Estimates, from a fitted model

ML-estimated lattice constant a [angstroms]
DyMnP<sub>0.5</sub>As<sub>0.5</sub>O (P4/nmm) 3.962
Ga<sub>3</sub>Ru<sub>2</sub> (P-4c2) 5.028
Hf<sub>2</sub>SiSe (P6<sub>3</sub>/mmc) 3.626
TaTiFeO<sub>6</sub> (P4<sub>2</sub>/mnm) 4.580
Nb<sub>4</sub>NiSe<sub>8</sub> (P6<sub>3</sub>/mmc) 5.955
Fe0.5993Mg1.7977Mn0.588O4 (Fd-3m) 8.92
CuH<sub>3</sub>C<sub>3</sub>O<sub>3</sub>BrN<sub>3</sub> (Pa-3) 10.03
Mn<sub>3.6</sub>Mo<sub>0.4</sub>N<sub>0.8</sub> (Pm-3m) 4.181